These calculated values have been blurred a little, so none is exact

A Ti_Si substitution in beta-Si3N4 was studied in approximate HSE06, where its -1/-2 ionization level above the VBM equals 5.55 eV.